Neural-network predictions for possibly hypothetical materials.

CuZn(110) deposited on TiAl-terminated Ti3AlC(001) / ML-r²SCAN+rVV10 (remark: this method failed a lab check) / ideal work of separation (W_sep) 2.79 J/m²
bismuth(0001) deposited on lithium niobate (11−20) / ML-r²SCAN+rVV10 (remark: this method failed a lab check) / ideal work of separation (W_sep) 0.31 J/m²
Pt3Sn(111) on CdF2(110) (fluorite structure) / ML-r²SCAN+rVV10 (remark: this method failed a lab check) / ideal work of separation (W_sep) 1.02 J/m²
AgMg(110) deposited on Mo-terminated trimolybdenum silicide (110) / ML-r²SCAN+rVV10 (remark: this method failed a lab check) / ideal work of separation (W_sep) 2.81 J/m²
titanium(0001) deposited on zinc gallate (001) / ML-r²SCAN+rVV10 (remark: this method failed a lab check) / ideal work of separation (W_sep) 3.28 J/m²
ruthenium(0001) deposited on Si-terminated titanium silicon carbide (0001) / ML-r²SCAN+rVV10 (remark: this method failed a lab check) / ideal work of separation (W_sep) 4.85 J/m²
bismuth(0001) deposited on BaO-terminated barium zirconate (001) / ML-r²SCAN+rVV10 (remark: this method failed a lab check) / ideal work of separation (W_sep) 0.32 J/m²
platinum(001) deposited on molybdenum diboride (10−14) / ML-r²SCAN+rVV10 (remark: this method failed a lab check) / ideal work of separation (W_sep) 4.45 J/m²
AgMg(110) deposited on lithium phosphate (110) / ML-r²SCAN+rVV10 (remark: this method failed a lab check) / ideal work of separation (W_sep) 0.46 J/m²
platinum(001) deposited on Al-terminated Ta2AlC(0001) / ML-r²SCAN+rVV10 (remark: this method failed a lab check) / ideal work of separation (W_sep) 5.41 J/m²
ruthenium(0001) deposited on tantalum monoboride (101) / ML-r²SCAN+rVV10 (remark: this method failed a lab check) / ideal work of separation (W_sep) 4.97 J/m²
aluminum(111) deposited on tungsten dioxide (111) / ML-r²SCAN+rVV10 (remark: this method failed a lab check) / ideal work of separation (W_sep) 1.68 J/m²
RuAl(110) on Si2N2O(010) (sinoite structure) / ML-r²SCAN+rVV10 (remark: this method failed a lab check) / ideal work of separation (W_sep) 2.39 J/m²
iron(110) deposited on lead fluoride (111) / ML-r²SCAN+rVV10 (remark: this method failed a lab check) / ideal work of separation (W_sep) 1.00 J/m²
niobium(110) deposited on SrVO3(110) / ML-r²SCAN+rVV10 (remark: this method failed a lab check) / ideal work of separation (W_sep) 2.60 J/m²
ruthenium(0001) deposited on magnesium oxide (110) / ML-r²SCAN+rVV10 (remark: this method failed a lab check) / ideal work of separation (W_sep) 2.16 J/m²